| crystal | method | remark | work of separation [J/m²] |
|---|---|---|---|
| Sb (0001)/CoSi (110) (FeSi structure) stack | ML-r2SCAN+rVV10 | this method failed a lab check | 0.94 |
| Ce (111)/Mo$_{2}$N (101) (anti-anatase structure) stack | ML-r2SCAN+rVV10 | this method failed a lab check | 3.74 |
| RuAl (110)/TiO2-ended SrTiO$_{3}$ (001) (cubic perovskite structure) stack | ML-r2SCAN+rVV10 | this method failed a lab check | 1.70 |
| Mg (0001)/Ta$_{2}$C (01$\bar{1}$1) (anti-CdI2 structure) stack | ML-r2SCAN+rVV10 | this method failed a lab check | 2.28 |
| W(110) on LaOBr(001) (matlockite structure) | ML-r2SCAN+rVV10 | this method failed a lab check | 0.52 |
| Ga(010) on WSi-ended W5Si3(110) (W5Si3 structure) | ML-r2SCAN+rVV10 | this method failed a lab check | 3.23 |
| Co (0001)/SnO2-ended BaSnO$_{3}$ (001) (cubic perovskite structure) stack | ML-r2SCAN+rVV10 | this method failed a lab check | 1.91 |
| V(110) on Ti-ended TiB2(0001) (aluminium diboride structure) | ML-r2SCAN+rVV10 | this method failed a lab check | 5.07 |
| Zn (0001)/NbB (111) (CrB structure) stack | ML-r2SCAN+rVV10 | this method failed a lab check | 2.61 |
| Au (111)/Ti-ended Ti$_{2}$GaC (0001) (211 MAX structure) stack | ML-r2SCAN+rVV10 | this method failed a lab check | 4.33 |
| Ni (111)/LiYF$_{4}$ (112) (scheelite structure) stack | ML-r2SCAN+rVV10 | this method failed a lab check | 0.56 |
| Re(0001) on Si2N2O(110) (sinoite structure) | ML-r2SCAN+rVV10 | this method failed a lab check | 2.16 |